compound & space group & system & functional & remark & result \\
\hline
K3BaSr2Np3S12 & Pna21 & (100) surface & ML-r2SCAN+rVV10 & - & surface energy σ 0.5 J/m² \\
Fr$_{3}$Pb$_{2}$F$_{7}$ & I4/mmm, tetragonal & - & ML-r²SCAN & - & effective mass of holes 0.5 m₀ \\
Pr$_{2}$BiVO$_{8}$ & I$\bar{4}$m2, tetragonal & - & ML-r²SCAN & - & average electron effective mass 0.8 m₀ \\
LiY$_{21}$InAu$_{7}$S$_{44}$ & P$\bar{3}$m1, trigonal & - & ML-r²SCAN & - & clamped-ion dielectric permittivity ε(∞) 6.5 \\
Cd$_{2}$ThSi$_{8}$O$_{20}$ & I422, tetragonal & substitutional Cu impurity at the Cd site (CuCd), in the growth that favours it most & ML-r2SCAN with HSE06 band edges & further charges may be stable & defect formation energy at mid-gap 0.6 eV \\
ZnIrF6 & P-1 & (01-1) surface, from the bulk band edges & ML-r²SCAN & - & E$_{vac}$ − E$_{VBM}$ 7.8 eV \\
GdAm$_{4}$N$_{5}$ & I4/m, tetragonal & - & ML-HSE06 & - & estimated band gap 0.0 eV \\
Ca$_{12}$SiAs$_{2}$ & Pm, monoclinic & - & ML-r²SCAN & - & formation energy from the elements -0.5 eV per atom \\
TlAl$_{3}$P$_{4}$ & Cmcm, orthorhombic & Al_Tl + Tl_Al antisite pair, charge: 0 & ML-r²SCAN & - & formation energy of a close antisite pair 0.0 eV \\
LiGaO$_{2}$(010) (β-NaFeO2 type)/Os(0001) interface & - & - & ML-r2SCAN+rVV10 & this method failed a lab check & work of separation (WoS) 1.7 J/m² \\
amorphous Ni$_{0.5}$B$_{0.33}$Ta$_{0.17}$ alloy & - & - & ML-r²SCAN & a learned potential made the glass & density 10.4 g/cm3 \\
Hf$_{2}$Pd/c-BN(110) stack & - & - & ML-r²SCAN & - & interfacial energy 2.4 J/m² \\
amorphous Si73Ca15Al12 oxide & - & - & ML-r²SCAN & a learned potential made the glass & static relative permittivity ε$_{r}$ 5.5 \\
TlH$_{5}$P$_{2}$O$_{8}$ & C2/c, monoclinic & - & ML-r²SCAN & - & ε$_{∞}$ (r2SCAN) 2.6 \\
CaWO$_{3}$ & P2$_{1}$/c, monoclinic & - & ML-r2SCAN+U & - & effective mass of holes 3.1 m₀ \\
Ho$_{2}$SiO$_{5}$ & C2/c, monoclinic & - & ML-HSE06 & - & clamped-ion dielectric permittivity ε(∞) 3.2 \\
RaSrTc2F12 & Immm & - & ML-r²SCAN & - & estimated band gap 2.7 eV \\
Si$_{1-x}$Ge$_{x}$ (x = 0.96875)–Bi$_{0.5625}$Ge$_{0.3125}$Al$_{0.125}$ heterointerface, pseudomorphic on Ge(001) & - & - & ML-HSE06 with spin–orbit coupling & this method failed a lab check & valence band offset E$_{v}$(Si$_{0.03125}$Ge$_{0.96875}$) − E$_{v}$(Bi$_{0.5625}$Ge$_{0.3125}$Al$_{0.125}$) -0.4 eV \\
RaHfF6 & R-3m & - & ML-r²SCAN & - & estimated band gap 7.7 eV \\
NbB(010) (CrB type)/Ag(001) interface & - & - & ML-r2SCAN+rVV10 & this method failed a lab check & work of separation (WoS) 2.7 J/m² \\
BaLaHoH$_{8}$ & Pbca, orthorhombic & - & ML-r²SCAN & - & average electron effective mass 1.2 m₀ \\
Mn$_{6}$Ga$_{5}$Sb & Cmmm, orthorhombic & - & ML-r²SCAN & - & plasma energy 3.4 eV \\
NbCrN/Si(100) stack, with segregated Ir & - & - & ML-r2SCAN with HSE06 band edges & this method failed a lab check & electron injection barrier 0.6 eV \\
SmHfCd$_{3}$Pt$_{5}$Rh & P3m1, trigonal & - & ML-r²SCAN & - & shear elastic modulus 51 GPa \\